Estimated by a model fitted to DFT

Formula	Theory	Remark	Work of separation [J/m²]
MnPt (101) on AgInO2 (11-20)	estimated r²SCAN+rVV10	this method failed a lab check: work of separation	1.77
P63/mmc Co(0001) on Fm-3m SrF2(111)	estimated r²SCAN+rVV10	this method failed a lab check: work of separation	0.45
Ir (111) on Mo3B2 (110)	estimated r²SCAN+rVV10	-	5.87
YGe3 (010) on SrPd2 (100)	estimated r²SCAN+rVV10	-	2.92
Fm-3m CaS(100) on Fdd2 Ag2O3(010)	estimated r²SCAN+rVV10	-	1.85
ZrRu (100) on Hf3Ge2 (111)	estimated r²SCAN+rVV10	-	4.89
CuGaSe2 (101) on cubic CsPbBr3 (110)	estimated r²SCAN+rVV10	-	0.29
MnPt (101) on CuAl2 (110)	estimated r²SCAN+rVV10	-	3.36